Approximate values from a learned model for materials that may not exist

When tetragonal Ba4AgZn5 (space group P4/mmm) is calculated with ML-r2SCAN meta-GGA, the reflectance (450 nm) is 58.2 %. We ran ML-r2SCAN meta-GGA on trigonal V2Ni2Sn4IrPd15 (space group P31m) and found that its reflectance (450 nm) is 57.5 %. When hexagonal Nb2Zn5In4Si2 (space group P-6m2) is calculated with ML-r2SCAN meta-GGA, the reflectance (450 nm) is 59.4 %. When tetragonal Ba5Ga19Cu6Ag8 (space group P4/mmm) is calculated with ML-r2SCAN meta-GGA, the reflectance (450 nm) is 62.0 %. We ran ML-r2SCAN meta-GGA on tetragonal Y2Mn6Fe3Ir3 (space group I-4m2) and found that its reflectance (450 nm) is 52.1 %. We ran ML-r2SCAN meta-GGA on cubic HfSrPtAl (space group F-43m) and found that its reflectance (450 nm) is 43.0 %. We ran ML-r2SCAN meta-GGA on orthorhombic CsAcMg4Tl (space group Imm2) and found that its reflectance (450 nm) is 58.4 %. We ran ML-r2SCAN meta-GGA on monoclinic La2CoGa2 (space group C2/m) and found that its reflectance (450 nm) is 52.4 %. When tetragonal Ti5Mn4Al (space group P4/m) is calculated with ML-r2SCAN meta-GGA, the reflectance (450 nm) is 52.4 %. When rhombohedral Ni3ZnSi6 (space group R-3m) is calculated with ML-r2SCAN meta-GGA, the reflectance (450 nm) is 49.1 %. We ran ML-r2SCAN meta-GGA on tetragonal Mg2TiSn (space group P4/mmm) and found that its reflectance (450 nm) is 49.5 %. We ran ML-r2SCAN meta-GGA on Ca4Rh2Zn3 (space group C2/m) and found that its reflectance (450 nm) is 46.8 %. We ran ML-r2SCAN meta-GGA on tetragonal CaY2Ag3 (space group P4/mmm) and found that its reflectance (450 nm) is 36.0 %. We ran ML-r2SCAN meta-GGA on tetragonal Sr2CaZn7Au4 (space group P4/mbm) and found that its reflectance (450 nm) is 64.9 %. We ran ML-r2SCAN meta-GGA on Ag2SbAsS4 (space group Imma) and found that its reflectance (450 nm) is 61.2 %. When monoclinic Ta4Ni21B23Rh2 (space group P2/m) is calculated with ML-r2SCAN meta-GGA, the reflectance (450 nm) is 48.2 %.